* C15H13Br2IN2O3 in No. 2: ML-r2SCAN+rVV10 shifted to the HSE06 gap onset of direct absorption at 1 per μm 3.64 eV
* Mg4Be3ZnSe8 in Pmn21: ML-r2SCAN shifted to the HSE06 gap onset of direct absorption at 1 per μm 3.98 eV